Rough figures, taken from calculations and perturbed at random.

Density functional theory with approximate PBE0 puts the association energy (Ta_Hf (q = -1) + H_i (q = -1) ⇌ (Ta_Hf–H_i) (q = -2), > 0 is attractive) for Ta on Hf's site next to interstitial H in monoclinic HfO2 (P21/c) at about 0.03 eV.
As for an As_B-As_B pair in cubic BAs, the association energy (As_B (q = +1) + As_B (q = +2) ⇌ (As_B–As_B) (q = +3), > 0 is attractive) with approximate hybrid DFT (HSE06) comes out at about -0.73 eV.
According to approximate hybrid DFT (HSE06), the association energy (Fermi energy at the valence band edge, > 0 is attractive) for an In_Zn-H_i pair in ZnSe equals -0.48 eV.
We consider a Ba_Hf-Cu_i pair in monoclinic HfO2, for which the approximate PBE0 association energy (Ba_Hf (q = -2) + Cu_i (q = -1) ⇌ (Ba_Hf–Cu_i) (q = -3), > 0 is attractive) is 0.49 eV.
With the approximate hybrid DFT (HSE06) functional, the association energy (Fermi energy at the conduction band edge, > 0 is attractive) for a Fe_Ga-Sn_Ga pair in GaN works out to 0.06 eV.
If approximate DFT (r2SCAN) is used for a P_Si-P_Si pair in hafnon (HfSiO4), the resulting association energy (P_Si (q = -1) + P_Si (q = +1) ⇌ (P_Si–P_Si) (q = 0), > 0 is attractive) is about 0.65 eV.
In this work, the association energy (N_O (q = +3) + Sc_Hf (q = -1) ⇌ (N_O–Sc_Hf) (q = +2), > 0 is attractive) for a N_O-Sc_Hf pair in ordered Hf0.5Zr0.5O2 (Pc, no. 7, ordered alloy) at the approximate PBE0 level is about 0.64 eV.
In this work, the association energy (Fermi level at the host's own trapped hole's level, > 0 is attractive) for a Sc_Hf-Y_Zr pair in ordered Hf0.5Zr0.5O2 (Pc, no. 7, ordered alloy) (remark: the host may rearrange around Sc_Hf–Y_Zr(+2); the host may rearrange around Sc_Hf(+1); the host may rearrange around Y_Zr(+1)) at the approximate hybrid DFT (HSE06) level is about 0.7 eV.
The approximate PBE0 result for the association energy (Mg_Zr (q = -2) + N_O (q = +2) ⇌ (Mg_Zr–N_O) (q = 0), > 0 is attractive) of a Mg_Zr-N_O pair in monoclinic ZrO2 is about 1.58 eV.
For the association energy (Fermi energy at the valence band edge, > 0 is attractive) for Ga on Al's site next to Ga on Al's site in theta-Al2O3 (C2/m), the approximate hybrid DFT (HSE06) value is about 0.17 eV.
With the approximate hybrid DFT (HSE06) functional, the association energy (Fermi energy at the conduction band edge, > 0 is attractive) for B on Si's site next to Se on Si's site in diamond cubic Si (Fd-3m) works out to 0.29 eV.
Density functional theory with approximate hybrid DFT (HSE06) puts the association energy (Cl_S (q = +1) + V_S (q = 0) ⇌ (Cl_S–V_S) (q = +1), > 0 is attractive) for a Cl_S-V_S pair in zinc-blende ZnS (F-43m, no. 216) at about 0.3 eV.
The predicted association energy (Mg_In (q = -1) + Zn_In (q = -1) ⇌ (Mg_In–Zn_In) (q = -2), > 0 is attractive) for a Mg_In-Zn_In pair in bixbyite In2O3 (Ia-3, no. 206), using approximate hybrid DFT (HSE06), is about -0.4 eV.
For a Si_In-V_In pair in CuAu-I ordered In0.5Ga0.5As (ordered alloy) (remark: v_In can rearrange into a lower defect), the association energy (Si_In (q = +1) + V_In (q = -1) ⇌ (Si_In–V_In) (q = 0), > 0 is attractive) expected from approximate hybrid DFT (HSE06) is about 0.2 eV.
Here the association energy (B_Si (q = -1) + Hf_Si (q = -2) ⇌ (B_Si–Hf_Si) (q = -3), > 0 is attractive) for a B_Si-Hf_Si pair in beta-Si3N4 (remark: some electrons of B_Si–Hf_Si(-3) may be the host's own; some electrons of Hf_Si(-2) may be the host's own) is given by approximate hybrid DFT (HSE06) as -0.45 eV.
